Neither calculated nor measured, every value below is a machine-learned model's estimate of what the named method would find. Some random noise has been added.

Note that the ML-predicted HSE06 interstitial detachment energy (cost of moving the added interstitial far from the cluster, all species neutral) for one Ag atom in an interstitial position added to a vacant site bordered by two Be in substitutional positions in germanium is about 3.3 eV.
Modelling the defect in Ge (Fd-3m) made by adding a single Ta interstitial to the Sn3V cluster (remark: all defects neutral) with ML-predicted HSE06, one finds that the interstitial trapping energy is about 2.37 eV.
The value we adopt for the ML-predicted HSE06 neutral binding energy (referenced to the two isolated neutral defects, positive if pairing is favoured) of substitutional Ta and Y at a site normally held by Si in adjacent positions in the silicon lattice is 3.80 eV.
When the nearest-neighbour configuration of Y on the Si sublattice and substitutional Mn on the Ge site in SiGe, ordered as zinc blende (the real alloy is random) (remark: all defects neutral) is treated with ML-predicted HSE06, the binding energy is 1.7 eV.
With ML-predicted HSE06, the complex binding energy (sum of the two neutral formation energies minus that of the neutral pair) for the defect formed when a vacancy captures one Zr atom in an interstitial position in germanium is about 2.5 eV.
Method: ML-predicted HSE06; property: defect-pair binding energy; structure: a substitutional Re atom immediately neighbouring an extra S atom between lattice sites in silicon (remark: all defects neutral); value: 1.0 eV.
When an interstitial C atom in the first coordination shell of Sn substituting for Si in SiGe, ordered as zinc blende (the real alloy is random) is treated with ML-predicted HSE06, the pair binding strength (energy by which the neutral pair lies below its separate neutral constituents) is about 0.64 eV.
Result for a complex of one Si atom in place of a host Ge atom and N on the Ge sublattice at nearest-neighbour separation in germanium, ML-predicted HSE06 level, pair stabilization energy (energy saved by combining two neutral defects into a neutral complex): about 0.29 eV.
Q: What is the ML-predicted HSE06 defect-pair binding energy for substitutional Cr paired with an extra N atom between lattice sites at nearest-neighbour distance in germanium (remark: all defects neutral)? A: 2.91 eV.
For a dopant-vacancy complex of composition SnTeV in Ge (Fd-3m), we find the ML-predicted HSE06 full dissociation energy (cost of separating the cluster into a vacancy and individual dopants, all neutral) to be 2.91 eV.
Evaluating the interstitial-to-cluster binding energy for the defect in Ge made by adding one S atom in an interstitial position to the vacancy-dopant cluster Sb4V (remark: all defects neutral) with ML-predicted HSE06 gives 0.01 eV.
